In0.375Al0.25Ga0.375As0.1875Sb0.8125/In0.5625Al0.4375As0.125Sb0.875, strained to InAs0.75Sb0.25 (001) was studied in ML-HSE06+SOC (remark: this method failed a lab check), where its valence-band edge of In0.375Al0.25Ga0.375As0.1875Sb0.8125 above that of In0.5625Al0.4375As0.125Sb0.875 equals 0.0 eV.
A (001)-oriented surface of RbTeF5 in Pbcm was studied in ML-r²SCAN+rVV10, where its E_vac − E_VBM equals 7.7 eV.
Within ML-DFT-HSE06, Mo2Zr3HfO14 in P21 is found to have a static k value of 20.
Within ML-DFT-r2SCAN, amorphous germanium-tellurium-selenium (24 at.% Ge, 39 at.% Te and 37 at.% Se) (remark: a learned potential made the glass) is found to have a total dielectric constant (electronic + ionic) of 15.
the amorphous Pa0.8B0.2O2.3/GaN interface was studied in ML-r²SCAN with hybrid band edges (remark: a learned potential made the glass; this method failed a lab check), where its conduction band offset (Pa0.8B0.2O2.3 relative to GaN) equals 1.3 eV.
CuIrSr2 in R3m was studied in ML-DFT-r2SCAN, where its room-temperature resistivity equals 16 μΩ-cm.
Within ML-HSE06+SOC, InP/In0.5625Ga0.4375As0.125P0.25Sb0.625, strained to GaSb (001) (remark: this method failed a lab check) is found to have a conduction-band edge of In0.5625Ga0.4375As0.125P0.25Sb0.625 above that of InP of 0.1 eV.
Within ML-DFT-r2SCAN, Zn3WBe2 in R-3m is found to have a predicted band gap of 0.0 eV.
Within ML-r²SCAN+rVV10 with HSE06 band edges, Pnma NdRhO3(011) deposited on Ibam SiS2(010) (remark: 4f levels left out) is found to have a valence-band edge of NdRhO3 above that of SiS2 of 2.2 eV.
Within ML-DD-RSH-CAM, a Pb_Sc center in GaScTeO6 in P312 (remark: further charges may be stable) is found to have a (0/-) CTL above the VBM of 3.7 eV.
Cs3NaLaSn3Se13 in P1 was studied in ML-DFT-HSE06, where its optical permittivity ε_opt equals 5.0.
Within ML-r²SCAN with HSE06 band edges, ScPd on a ZnO(000-1) substrate (remark: this method failed a lab check) is found to have an n-type barrier height of 0.0 eV.